Task: estimate the ML-DFT (r2SCAN) result for SrZn4Se5 (#119) (at 300 K).
Answer: isotope-pure lattice thermal conductivity (LTC) 2.74 W m-1 K-1

Task: estimate the ML-DFT (r2SCAN) result for cobalt-zirconium-nickel glass (60 at.% Co, 28 at.% Zr and 12 at.% Ni) (remark: a learned potential made the glass).
Answer: material density 8.12 g/cc

Q: What does ML-DFT (r2SCAN) give for the (0001) surface of KPa2P3 (#164)?
A: The surface energy γ is 0.54 J m-2.

Task: estimate the ML-DFT (r2SCAN) result for the (001) surface of HfRh5As (#123).
Answer: surface energy γ 1.56 J m-2

Task: estimate the ML-r2SCAN and r2SCAN+rVV10 result for K3MgGa2SbS8 (#99).
Answer: low-frequency dielectric constant 8.5

Task: estimate the ML-hybrid DFT (HSE06) result for ZnInAsTe (#160).
Answer: estimated energy gap 1.04 eV

Q: What does ML-DFT (r2SCAN) give for the interchange of one Cr atom and one Sb atom in CrSb2 (chromium diantimonide) (#36) (charge: 0)?
A: The formation energy of a close antisite pair is 2.69 eV.

Task: estimate the ML-DFT (r2SCAN) result for SnGe7P16 (#10).
Answer: optical dielectric constant 9.9

Task: estimate the ML-r2SCAN+rVV10 result for two-layer TiNBr (remark: this method failed a lab check).
Answer: separation work 0.245 J m-2

Q: What does ML-r2SCAN+rVV10 give for two-layer SiP2S6 (remark: this method failed a lab check)?
A: The separation work is 0.259 J m-2.

Task: estimate the ML-DFT (r2SCAN) result for La2Cu3GeSn4 (#115).
Answer: estimated energy gap 0.00 eV

Q: What does ML-r2SCAN+rVV10 give for amorphous Sn-Zn-In-Ga-O (cation ratio Sn:Zn:In:Ga = 55:17:16:12) (remark: a learned potential made the glass)?
A: The Young's modulus E is 121 GPa.

Q: What does ML-r2SCAN with HSE06 band edges give for Ho on Ge's site in Be2GeO4 (Pnnm) (in the growth that favours it most) (remark: further charges may be stable)?
A: The formation energy (EF = Eg/2) is 2.37 eV.

Task: estimate the ML-DFT (r2SCAN) result for an isolated Se solute atom in Hf (hafnium metal) (#194).
Answer: solution energy E_sol (elemental solute reference) -0.31 eV

Task: estimate the ML-r2SCAN+rVV10 with HSE06 band edges result for P on As's site in BeCdAs4 (Cmc21) (in the growth that favours it most) (remark: further charges may be stable).
Answer: formation energy (EF = Eg/2) 0.05 eV

Task: estimate the ML-r2SCAN with HSE06 band edges result for a Sn-on-Ca substitution in CaGe2S5 (#64) (in the growth that favours it most) (remark: further charges may be stable).
Answer: formation energy (EF = Eg/2) 0.37 eV

Task: estimate the ML-r2SCAN+rVV10 result for CsRb3P8 (#14).
Answer: r2SCAN-BTE orientationally averaged lattice thermal conductivity at 300 K in the isotopically pure limit 0.35 W m-1 K-1

Task: estimate the ML model of a dielectric-dependent hybrid + spin-orbit coupling result for Sr0.5Pb0.5TiO3/SrTi0.25Ge0.75O3 on YInO3(001) (remark: this method failed a lab check).
Answer: valence band discontinuity ΔEv (positive if higher in Sr0.5Pb0.5TiO3) 0.74 eV

Q: What does ML-r2SCAN+rVV10 give for the (011) surface of SrPd5Sb2 (#71)?
A: The workfunction is 3.23 eV.

Q: What does ML-hybrid DFT (HSE06) give for LiPH (#5)?
A: The estimated energy gap is 2.47 eV.

Task: estimate the ML-r2SCAN+rVV10 result for NiAlBO4 (#62).
Answer: estimated energy gap 3.05 eV

Q: What does ML-hybrid DFT (HSE06) give for Li3MnF6 (#1)?
A: The optical dielectric constant is 2.16.

Q: What does ML-DFT (r2SCAN) give for Tc3Si/a-HfO2 (remark: a learned potential made the glass; this method failed a lab check)?
A: The Φm,eff is 4.12 eV.

Task: estimate the ML-DFT (r2SCAN) result for YCo2RuC (#123).
Answer: formation energy per atom -0.13 eV atom⁻¹

Q: What does ML-r2SCAN+rVV10 with HSE06 band edges give for a tetragonal HgCdTe2(100) [zincblende (110)]/monoclinic Ag2SiS3(001) heterostructure?
A: The valence band discontinuity ΔEv (positive if higher in HgCdTe2) is 0.68 eV.

Task: estimate the ML-DFT (r2SCAN) result for Sr2CrMoO6 (#87).
Answer: bulk modulus K 181 GPa

Q: What does ML-DD-RSH-CAM give for an O monovacancy in Ru2ZrO6 (#13) (remark: further charges may be stable)?
A: The trap level Et − Ev (+1/0) is 1.32 eV.

Task: estimate the ML-r2SCAN with HSE06 band edges result for TiSb on CdS(000-1) (remark: this method failed a lab check).
Answer: n-type Schottky barrier height 0.18 eV

Task: estimate the ML-HSE06 + spin-orbit coupling result for a Zn0.5Cd0.375Mg0.125S/InAlP (In content 25%) heterostructure, coherently strained to (001)-oriented GaAs (remark: this method failed a lab check).
Answer: valence band discontinuity ΔEv (positive if higher in Zn0.5Cd0.375Mg0.125S) -0.85 eV

Task: estimate the ML-DFT (r2SCAN) result for TaMo2 (#69).
Answer: bare plasma frequency ωpl 7.24 eV

Task: estimate the ML-DFT (r2SCAN) result for Nb7Ru6B8 (#175).
Answer: ρ(300 K) 82 μΩ·cm

Q: What does ML-r2SCAN+rVV10 give for Ba3Si2As6O16 (P-1)?
A: The modulus of elasticity in shear is 21.9 GPa.